Approximate values from a learned model (not simulated directly)

[ML-r2SCAN] crystalline Ir3Os on amorphous HfO2 with 2 O/nm² between them (remark: a learned potential made the glass): unrelaxed work of separation = 1.71 J/m2
[ML-r2SCAN] largely disordered Al3Lu on amorphous HfSiO4 with 4.5 O/nm² between them (remark: a learned potential made the glass): unrelaxed work of separation = 2.30 J/m2
[ML-r2SCAN] interface between Hf3Ca and amorphous HfO2 (remark: a learned potential made the glass): unrelaxed work of separation = 3.05 J/m2
[ML-r2SCAN] interface between Nb3Ta and amorphous SiO2 (remark: a learned potential made the glass): unrelaxed work of separation = 2.42 J/m2
[ML-r2SCAN] interface between WIr and amorphous HfO2 (remark: a learned potential made the glass): unrelaxed work of separation = 2.84 J/m2
[ML-r2SCAN] Ir3In on amorphous HfO2 (remark: a learned potential made the glass): unrelaxed work of separation = 1.20 J/m2
[ML-r2SCAN] interface between crystalline Au3YN4 and amorphous ZrO2 (remark: a learned potential made the glass): unrelaxed work of separation = 1.98 J/m2
[ML-r2SCAN] interface between LuW and amorphous Al2O3 (remark: a learned potential made the glass): unrelaxed work of separation = 3.43 J/m2
[ML-r2SCAN] interface between largely disordered Tl3Ni and amorphous HfO2 (remark: a learned potential made the glass): unrelaxed work of separation = 0.43 J/m2
[ML-r2SCAN] AlMn on amorphous ZrO2 (remark: a learned potential made the glass): unrelaxed work of separation = 2.05 J/m2
[ML-r2SCAN] interface between FeW and amorphous Al2O3, with 7 interfacial O atoms per nm² (remark: a learned potential made the glass): unrelaxed work of separation = 1.72 J/m2
[ML-r2SCAN] interface between In3Sr and amorphous HfO2 (remark: a learned potential made the glass): unrelaxed work of separation = 1.64 J/m2
[ML-r2SCAN] interface between Cd3Tl and amorphous HfO2 (remark: a learned potential made the glass): unrelaxed work of separation = 0.44 J/m2
[ML-r2SCAN] interface between Zr3Ba and amorphous SiO2 (remark: a learned potential made the glass): unrelaxed work of separation = 2.34 J/m2
[ML-r2SCAN] interface between largely disordered Ni3Hf and amorphous HfSiO4 (remark: a learned potential made the glass): unrelaxed work of separation = 2.62 J/m2
[ML-r2SCAN] interface between crystalline TaZrN2 and amorphous Al2O3, with 7 interfacial O atoms per nm² (remark: a learned potential made the glass): unrelaxed work of separation = 4.07 J/m2
[ML-r2SCAN] Rh3Pd on amorphous ZrO2 (remark: a learned potential made the glass): unrelaxed work of separation = 1.53 J/m2
[ML-r2SCAN] crystalline TaVN2 on amorphous SiO2 (remark: a learned potential made the glass): unrelaxed work of separation = 1.15 J/m2
[ML-r2SCAN] crystalline Sb on amorphous Al2O3 with 2 O/nm² between them (remark: a learned potential made the glass): unrelaxed work of separation = 1.18 J/m2
[ML-r2SCAN] interface between Ir3Sn and amorphous ZrO2 (remark: a learned potential made the glass): unrelaxed work of separation = 0.94 J/m2
[ML-r2SCAN] interface between Ti3Ir and amorphous Al2O3 (remark: a learned potential made the glass): unrelaxed work of separation = 3.50 J/m2
[ML-r2SCAN] interface between largely disordered Ba3Al and amorphous Al2O3 (remark: a learned potential made the glass): unrelaxed work of separation = 2.70 J/m2
[ML-r2SCAN] interface between BeSi3 and amorphous HfSiO4, with 4.5 interfacial O atoms per nm² (remark: a learned potential made the glass): unrelaxed work of separation = 2.03 J/m2
[ML-r2SCAN] Au3Ga on amorphous ZrO2 (remark: a learned potential made the glass): unrelaxed work of separation = 0.97 J/m2
[ML-r2SCAN] interface between Mg3Al and amorphous ZrO2, with 7 interfacial O atoms per nm² (remark: a learned potential made the glass): unrelaxed work of separation = 3.59 J/m2
[ML-r2SCAN] interface between BeMo and amorphous ZrO2 (remark: a learned potential made the glass): unrelaxed work of separation = 3.04 J/m2
[ML-r2SCAN] interface between crystalline IrWN2 and amorphous Al2O3 (remark: a learned potential made the glass): unrelaxed work of separation = 1.44 J/m2
[ML-r2SCAN] interface between AlSr and amorphous HfO2, with 2 interfacial O atoms per nm² (remark: a learned potential made the glass): unrelaxed work of separation = 2.54 J/m2
[ML-r2SCAN] interface between Al3Sc and amorphous ZrO2 (remark: a learned potential made the glass): unrelaxed work of separation = 2.36 J/m2
[ML-r2SCAN] interface between NbTi and amorphous HfO2, with 4.5 interfacial O atoms per nm² (remark: a learned potential made the glass): unrelaxed work of separation = 3.53 J/m2
[ML-r2SCAN] interface between CdCo and amorphous Al2O3 (remark: a learned potential made the glass): unrelaxed work of separation = 0.48 J/m2
[ML-r2SCAN] interface between largely disordered Tl3Ta and amorphous Al2O3 (remark: a learned potential made the glass): unrelaxed work of separation = 0.71 J/m2